compound	theory	valence-band edge of GaN above that of Ag4SiO4 [eV]
F-43m GaN(100) on P42/n Ag4SiO4(111)	ML-r²SCAN+rVV10 with HSE06 band edges	-0.05